crystal, space group, case, functional, remark, result
NiV(BO3)2, P-1, -, ML-r2SCAN+U, -, electron effective mass m* 9.8 m0
Pt-Ho-Ti compound Pt2Ho2Ti15, R-3m, -, ML-r2SCAN+rVV10, -, modulus of elasticity in shear 48.4 GPa
Ba3Ca3Si10B14H2O48, P31c, Ba-on-Si antisite (Ba_{Si}), ML-DD-RSH-CAM, further charges may be stable, (0/+) defect level above the top of the valence band 2.66 eV
c-BN (110)/PtIn2 interface, -, -, ML-r2SCAN, -, γ_int 3.87 J/m²